Note: every value here is a machine-learned estimate of the named method's result; none was calculated or measured. Some random noise has been added.

Within the ML-estimated hybrid DFT (HSE06) approximation, the interstitial trapping energy for a complex of one vacancy and one Sb on adjoining lattice sites in Si-I with an interstitial Sc atom attached (remark: all defects neutral) takes the value about 3.10 eV.
The predicted pair binding energy (neutral pair from neutral constituents, > 0 is attractive) for a defect pair of Cl on a lattice site and Zr on a lattice site in Ge, using ML-estimated hybrid DFT (HSE06), is 2.7 eV.
With exchange and correlation described by ML-estimated hybrid DFT (HSE06), the interstitial trapping energy for the defect in diamond-cubic germanium made by adding interstitial Cr to the dopant-decorated vacancy SV (remark: all defects neutral) is about 3.2 eV.
The entry for a dopant-vacancy complex of composition B2BiV in diamond-cubic germanium records the ML-estimated hybrid DFT (HSE06) total complex binding energy (summed formation energies of the neutral constituents minus that of the neutral cluster) as about 2.47 eV.
The ML-estimated hybrid DFT (HSE06) E_bind (neutral pair from neutral constituents, energy cost of separating the pair) for Li on Si's site next to interstitial Cr in diamond cubic Si (Fd-3m) is 2.5 eV.
Using ML-estimated hybrid DFT (HSE06), we find that the binding energy E$_b$ (neutral pair from neutral constituents, positive means attraction) for interstitial C neighboring Be replacing Ge in zinc-blende Si$_{0.5}$Ge$_{0.5}$ (long-range-ordered alloy) is about 2.1 eV.
